Machine-learning estimates, not calculations

Ccce AuSn4(001) on Im-3m Na(110) was studied in surrogate r²SCAN+rVV10, where its work of separation equals 1.1 J/m².